ML-DFT (r2SCAN) gives a NbNi₃ contact on β-Ga₂O₃(001) a specific interfacial energy of 1.27 J/m2.
ML-r2SCAN+rVV10 predicts that InP(111)B (F4̄3m) covered by CsN₃(110) (I4/mcm) (remark: this method failed a lab check) has a work of separation per unit area of 0.45 J/m2.
ML-r2SCAN+rVV10 with HSE06 band edges gives BaTiO₃(110) (P4mm)/InGaAs₂(100) (P4̄m2) [zincblende (110)] a valence-band offset (BaTiO₃ minus InGaAs₂) of -3.36 eV.
ML-DFT (r2SCAN) gives a (310)-oriented ordered Sr₁.₅Ba₀.₅TiO₄ surface (C2/c) an IP of 5.31 eV.
ML-DFT (r2SCAN) predicts that LiYO2 (P21/c) has an electronic contribution to the dielectric constant of 3.42.
ML-r2SCAN+rVV10 gives ordered Hg₂InTe₃I₀.₅Br₀.₅ (P1̄) (temperature: 300) a lattice contribution to the thermal conductivity at 300 K (directional average, single isotope per element, r2SCAN + BTE) of 0.39 W/mK.
ML-r2SCAN+rVV10 predicts that CuGaO₂(112̄0) (R3̄m) covered by Ag(111) (Fm3̄m) (remark: this method failed a lab check) has a work of separation per unit area of 1.15 J/m2.
ML-r2SCAN+rVV10 with HSE06 band edges predicts that the Bi(0001)/1L-ZrSe₂ contact (remark: this method failed a lab check) has an electron injection barrier of 0.20 eV.
ML-DFT (r2SCAN) gives RbIF₈ (P6₃mc) a ΔE_f of -1.79 eV per atom.
ML-DFT (r2SCAN) predicts that La₄Ta₂Fe₂CuMo (Pmn2₁) has an incompressibility of 63 GPa.
ML-HSE06 + SOC predicts that the interface of In₀.₉₃₇₅Ga₀.₀₆₂₅As with In₀.₂₅Al₀.₃₁₂₅Ga₀.₄₃₇₅Sb, strained to InP (001) (remark: this method failed a lab check) has a valence-band offset (In₀.₉₃₇₅Ga₀.₀₆₂₅As minus In₀.₂₅Al₀.₃₁₂₅Ga₀.₄₃₇₅Sb) of -0.70 eV.
ML-r2SCAN with HSE06's shift gives amorphous Ta58Na29Sr13 oxide (remark: a learned potential made the glass; this method failed a lab check) an estimated optical band gap (Tauc) of 4.89 eV.
an ML model of the study of a defect (r2SCAN+rVV10, against HSE06's band edges, with one trapped carrier's self-interaction removed) gives an aluminum substitutional on tellurium in ordered Cd₀.₈Zn₀.₂Te (R3m) (remark: further charges may be stable) a formation energy of the defect with the Fermi level at mid-gap, under growth conditions that favour it of 2.45 eV.
ML-DFT (r2SCAN) predicts that a (110)-oriented Ti₂CoSi₂ surface (P4/mbm) has a vacuum work function of 4.12 eV.
ML-DFT (LDA) predicts that a (123̄2)-oriented Pt₂W₃Re surface (R3̄m) has a surface energy per unit area of 3.28 J/m2.
ML-DFT (r2SCAN) gives SrCu₂F₈ (I422) an electron band mass of 6.5 mₑ.
ML-DFT (r2SCAN) gives Rh solute in Ta at 550 K a segregation free energy at grain boundaries (ΔF_seg) of -0.61 eV.
ML-hybrid DFT (HSE06) gives a missing lithium atom in ordered Na₁.₅Li₁.₅RhF₆ (Pna2₁) (remark: further charges may be stable) an ε(0/−1) − E_v of 0.99 eV.
ML-HSE06 + SOC predicts that the interface of GaAs₀.₇₅Sb₀.₂₅ with GaAs₀.₈₁₂₅Sb₀.₁₈₇₅, strained to GaAs (001) (remark: this method failed a lab check) has a valence-band offset (GaAs₀.₇₅Sb₀.₂₅ minus GaAs₀.₈₁₂₅Sb₀.₁₈₇₅) of 0.08 eV.
ML-DFT (r2SCAN) predicts that amorphous Hf85Lu9Si6 oxynitride with 12% N (remark: a learned potential made the glass) has a static dielectric constant of 19.1.
ML-r2SCAN+rVV10 gives Sr₃OS₂ (C2/c) a hole effective mass of 1.81 mₑ.
ML-DFT (r2SCAN) gives Sc₂AlN₃ (Pc) a high-frequency dielectric constant ε_∞ (r2SCAN) of 6.24.
ML-r2SCAN with HSE06 band edges gives a magnesium substitutional on zirconium in ordered CaZr₀.₅Ti₀.₅SiO₅ (P1̄) (defect formation energy minimized over growth conditions) (remark: further charges may be stable) a formation energy ΔE_f with the Fermi level at the center of the bandgap of 1.22 eV.
an ML model of the study of a defect (r2SCAN, against HSE06's band edges) predicts that the sulfur interstitial in rankinite (tricalcium disilicate) (remark: further charges may be stable) has a formation energy of the defect with the Fermi level at mid-gap, under growth conditions that favour it of 2.63 eV.
ML-hybrid DFT (HSE06) gives BaV₂N₄ (Cc) an estimated bandgap of 2.27 eV.
ML-r2SCAN+rVV10 gives Rb2TbCl5 (Cmcm) a hole effective mass of 3.3 mₑ.
ML-BEEF-vdW, on RPBE's structures predicts that a (130)-oriented Ca₄Y₆IrSe₃S₅ surface (Cmcm) has an adsorption energy ΔE_O calculated with the BEEF-vdW functional of -1.93 eV.
ML-r2SCAN+D3 gives a-Te₈₄Mg₁₆ (remark: a learned potential made the glass) an estimated bandgap without tail states of 1.04 eV.
ML-hybrid DFT (HSE06) predicts that BiMgPO₅ (P2₁/c) has an estimated bandgap of 5.34 eV.
ML-r2SCAN+rVV10 with HSE06 band edges predicts that a Co₂Si(100) (Pnma)/NaMgAs(001) (P4/nmm) stack (remark: this method failed a lab check) has an electron injection barrier of 0.35 eV.
ML-DFT (LDA) predicts that a (110)-oriented Sc₂RhIr surface (Fm3̄m) has a surface energy per unit area of 2.11 J/m2.
ML-r2SCAN and r2SCAN+rVV10 gives MgSnAsP (Cc) an electronic contribution to the dielectric constant of 8.9.